Surrogate-model predictions (not simulated directly):

ML-HSE06 + spin-orbit coupling run on magnesium selenide/In0.6875Al0.3125As0.875P0.125 interface on a (110) InP substrate (remark: this method failed a lab check) finished: hole barrier from the first layer into the second = -1.79 eV
ML-r2SCAN+rVV10 run on iridium(001) on a lanthanum gallate (120) substrate (remark: this method failed a lab check) finished: work of separation = 1.84 J/m²
an ML model of a learned potential run on amorphous Si73Ti20La7 oxide finished: density = 2.66 g/cm³
ML-r2SCAN meta-GGA run on triclinic GdSr2SbO6 in P-1, at 300 kelvin finished: isotopically pure lattice thermal conductivity = 2.37 W/(m K)
ML-HSE06 hybrid DFT run on orthorhombic Mo4Al9Ba9O30 in Cmmm finished: predicted band gap = 0.95 eV
an ML model of a dielectric-dependent hybrid + spin-orbit coupling run on AgNbO3/LaSc0.5In0.5O3 on Sr0.5Ca0.5HfO3(001) (remark: this method failed a lab check) finished: electron barrier from the first layer into the second = 3.42 eV
ML-r2SCAN meta-GGA run on Sb in hcp Co at 500 K finished: free energy of segregation to grain boundaries = -0.61 eV
ML-r2SCAN meta-GGA run on ZnGa18Ge6Pt11 in P6422, (11-20) surface finished: work function = 4.55 eV
an ML model of the study of adsorption in HSE06 (starting from r2SCAN's structures) run on tetragonal In5LaCa4 in P4/mmm, (102) surface plane finished: adsorption energy of H by HSE06 = -0.55 eV
ML-r2SCAN meta-GGA run on HfO2-K2O-TiO2 glass (24.6 mol% TiO2 and 17 mol% K2O, balance HfO2) (remark: a learned potential made the glass) finished: static dielectric constant = 15.3
ML-HSE06 + spin-orbit coupling run on Cd0.1875Mg0.8125S/Si0.53125Ge0.46875 interface on a (110) Ge substrate (remark: this method failed a lab check) finished: electron barrier from the first layer into the second = -0.29 eV
ML-r2SCAN on a learned potential's paths run on CrIn2 in Fddd, In migration by the interstitial mechanism, path: the easiest finished: migration barrier = 0.24 eV